These calculated values have been blurred a little, so none is exact.

Checked the approximate HSE06 binding energy of the complex (positive means attraction) for neutral pair from neutral constituents for an arsenic dopant on a silicon site complexed with a beryllium dopant on a silicon site (As_Si–Be_Si) in 4H-SiC and got 3.74 eV.
In the case of a germanium dopant on a silicon site complexed with a magnesium dopant on a silicon site (Ge_Si–Mg_Si) in 4H-SiC, the binding energy of the complex (positive means attraction) for neutral pair from neutral constituents from approximate HSE06 is about 0.4 eV.
Our approximate HSE06 estimate of the binding energy of the complex (positive means attraction) for neutral pair from neutral constituents for a hafnium dopant on an indium site complexed with an oxygen vacancy defect (Hf_In–v_O) in bixbyite In2O3 is about -0.57 eV.
As for a phosphorus dopant on a carbon site complexed with a sulfur dopant on a carbon site (P_C–S_C) in 4H-SiC, the binding energy of the complex (positive means attraction) for neutral pair from neutral constituents with approximate HSE06 comes out at about -0.15 eV.
The approximate HSE06 prediction for the binding energy of the complex (positive means attraction) for neutral pair from neutral constituents of a tin dopant on an indium site complexed with an oxygen vacancy defect (Sn_In–v_O) in InGaZnO4 (P2/m, #10, ordered alloy phase) is 0.47 eV.
The approximate HSE06 value of the binding energy of the complex (positive means attraction) for neutral pair from neutral constituents for a fluorine dopant on an oxygen site complexed with a nitrogen dopant on an oxygen site (F_O–N_O) in hexagonal La2O3 (remark: a level of F_O(0) may be missing) is 2.81 eV.
For the binding energy of the complex (positive means attraction) for neutral pair from neutral constituents of an yttrium dopant on an aluminum site complexed with a hydrogen interstitial defect (Y_Al–H_i) in wurtzite AlN, approximate HSE06 yields 0.8 eV.
Within the approximate HSE06 approximation, the binding energy of the complex (positive means attraction) for neutral pair from neutral constituents for a selenium dopant on an arsenic site complexed with an arsenic vacancy defect (Se_As–v_As) in zincblende GaAs (F-43m, #216) (remark: the host may rearrange around Se_As–v_As(0); Se_As–v_As can rearrange into a lower defect; v_As can rearrange into a lower defect) takes the value 1.52 eV.
For a nitrogen-on-boron antisite defect complexed with a silicon dopant on a boron site (N_B–Si_B) in h-BN (remark: the host may rearrange around N_B–Si_B(0)), approximate HSE06 gives the binding energy of the complex (positive means attraction) for neutral pair from neutral constituents as about 0.52 eV.
